CaAuBi$_2$ (Cmcm, No. 63) by ML-r²SCAN+rVV10 → volume per atom 28.2 Å³ per atom
TiV$_2$O$_4$ (P1, No. 1) by ML-r²SCAN → volume per atom 10.8 Å³ per atom